Estimates, from a fitted model

# ML-estimated bulk modulus K [GPa]; ML-estimated elastic modulus [GPa]
EuO₂ = 167 160
RbZnCl3 = 15.6 20
NiGe(OH)₆ = 71 100
In3TeI = 23.6 32
Fe₄O₂.₅Te₂.₅ = 49.6 61
B2FeMg2Rh5 = 199 210
Mn₀.₈₅Mg₀.₁₅AsRh = 130 130
NbRhSe₄ = 53 66
LaCdPO₀.₉₇F₀.₀₃ = 84 110
Ga₀.₂₅LaMn₀.₇₅O₃ = 153 170
Al5Ge4 = 73 100
Mn(GaF4)2 [C2/c] = 64 79
TaAg2 = 148 150
Hf₀.₀₅Zr₄.₉₅Sb₃ = 106 140
Zr₀.₂Hf₀.₈O₂ = 189 260
PtH = 215 140